Estimates, from a fitted model

# ML-estimated average volume per atom [Å³/atom]; ML-estimated thermal conductivity [W/(m K)]
Rb₂Te₂Au₁₂O₂₃F₆ | 15.5, 2.10
SnTiHo | 23, 8.3
Cr₂AlLiH₄O₁₀ (C2/m) | 10.3, 2.49
Pd₂Ga₄Al₆TaN₁₃ | 11.6, 9.7
Li2Co(SeO4)2 | 12.0, 2.30
FeBaH₂O₂F₃ | 11.9, 2.33
Ag₃Ge₂As₅Pt₃S₈ | 19.8, 1.17
CsTaNb2S10 | 24, 1.14